Estimates, from a fitted model

Table. ML-estimated band gap [electron volts].
KTbZnS3 3.2
Sr0.5Mg0.5SbO3 3.0
AgInV2Ba3S10 1.4
CsPbI0.23Cl2.77 2.7
Ti0.34Ge0.66O2 3.5
Bi2AlClO4 2.9
CuGeBP3O12 3.8
Na0.14AlAg0.86Te2 2.1